Estimates, from a fitted model

# ML-estimated enthalpy of formation from the elements [eV/atom]; ML-estimated point of fusion [K]; ML-estimated thermal conductivity [W/(m K)]
Gd3Pt4 | -1.14 1878 7.5
Pt2Sb | -0.36 1429 14
CsAuBr4 | -0.88 566 0.39
tetragonal Ti3Ag4 (I4/mmm, No. 139) | -0.03 1317 29
Ni2Ge3 | -0.25 1063 34
GeCl3 | -1.03 259 1.3
NaGdCl4 | -2.46 866 1.3
GaNbS2 | -1.03 1319 8
YbRe2Cl11 | -1.21 613 1.1
MnH4NO4 | -0.87 547 1.5
MgN6 | 0.21 590 5.2
triclinic Li3Bi7O12 (P-1, No. 2) | -1.42 1081 1.6
tetragonal NaGa5 (P-42_1m, No. 113) | -0.12 581 27
SiCO3 | -2.08 587 9
CdSbSI3 | -0.48 667 0.39
Al8C4BrN5 | -1.00 2150 12
H2Mn | -0.12 1032 13
Co4S3 | -0.44 1380 5.9
Na3NdO3 | -2.37 1538 2.9
Al3Te | -0.23 1040 29
Ti3Ir5 | -0.77 2252 16
orthorhombic CsMgF3 (Pnma, No. 62) | -3.55 1060 1.9
Dy2La2Tl2S7 | -1.94 1609 1.0
KInCl4 | -1.67 649 1.1